# Output of a DFT surrogate (not simulated directly)

| Crystal | Symmetry | Method | Remark | Result |
|---|---|---|---|---|
| monoclinic GaPaSe6 | C2/m | ML-r2SCAN+rVV10 | - | average electron effective mass 0.60 mₑ |
| La2Si2O7 on a Si substrate | - | ML-r2SCAN with hybrid band edges | a learned potential made the glass; this method failed a lab check | conduction band offset of the insulator with respect to the semiconductor 2.41 eV |
| (201)-oriented orthorhombic B2MnTc surface | Pnma | ML-DFT-r2SCAN | - | surface energy σ 2.56 J/m2 |
| monoclinic As10Cs2S19Te2 | Pc | ML-r2SCAN+rVV10 | without LO-TO splitting | ω_max(Γ) 433 cm-1 |
| FeRh2Te | I4/mmm | ML-DFT-r2SCAN | - | bulk elastic modulus 163 GPa |
| Pm-3m BaZrO3(100) on F-43m SiGe(110) | - | ML-r2SCAN+rVV10 with HSE06 band edges | - | valence band offset of the film with respect to the substrate -2.96 eV |
| AgMgF5 | C2/c | ML-r2SCAN+U | - | G-modulus 26.9 GPa |
| In0.375Al0.375Ga0.25N/Al0.875Ga0.125N on GaN(0001) | - | ML-HSE06 + spin-orbit coupling | this method failed a lab check | valence band offset of the first layer with respect to the second layer 0.67 eV |